The following values are all machine-learning estimates of the named functional's results, rather than calculations or measurements. Some random noise has been added.

In the case of Pb(001) on B-ended aluminium diboride-type NbB2(0001) with a sheet density of 6.0e14 Mg atoms per cm² trapped beneath the film (remark: this method has passed no lab check, and failed one on pairs that react), the relaxed work of separation (impurity left on the energetically preferred surface) from estimated r2SCAN+rVV10 is 1.73 J/m2.
As for Cl at an interstitial site at the interface that Si(001) forms with PtGe (remark: an idealized interface), the dopant segregation energy (positive if the dopant prefers the semiconductor interior to every interface site) with estimated r2SCAN comes out at -1.3 eV.
The neutral-pair binding energy (positive when the pair is more stable than its separate neutral parts) obtained with estimated HSE06 for the Ta interstitial in the first coordination shell of P at a site normally held by Se in bulk 2H-WSe2 is about 2.05 eV.
This section concerns the nearest-neighbour configuration of Au at an interstitial site and substitutional Cd on the Ge site in SiGe, whose neutral-pair binding energy (positive when the pair is more stable than its separate neutral parts) in estimated HSE06 is 1.3 eV.
Note that the estimated r2SCAN+rVV10 interfacial work of separation (both surfaces relaxed, impurity retained by the one that binds it more strongly) for the interface between K(110) and Ta-ended tungsten carbide-type TaN(0001) containing B at a dose of 1.0e15 cm^-2 (remark: this method has passed no lab check, and failed one on pairs that react) is 1.2 J/m2.
For the interfacial work of separation of the Rh(111)/antifluorite-type Li2O(111) interface with 8.6e14 atoms/cm² of N (remark: this method failed a lab check: a work of adhesion's change between two substrates), estimated r2SCAN+rVV10 yields about 0.7 J/m².
In the case of a vacancy left by a missing Ga atom in crystalline InGaZnO4, with Ga and Zn ordered in rows after capturing a single N interstitial, the neutral-state binding energy from estimated HSE06 is about 4.31 eV.
For the B interstitial sitting between the Ta2Si film and the Si(001) surface (remark: an idealized interface), we find the estimated r2SCAN segregation energy (best interface site versus semiconductor bulk, negative values favour pile-up) to be -3.3 eV.
The neutral-interstitial binding energy obtained with estimated HSE06 for the S_i defect trapped by a vacancy with two Zn on neighbouring lattice sites in silicon is 5.6 eV.
For a defect pair in 4H-SiC with a single Co interstitial next to the Ag_Si substitutional defect, the estimated HSE06 defect-pair binding energy (all species neutral, positive for attraction) is 3.04 eV.
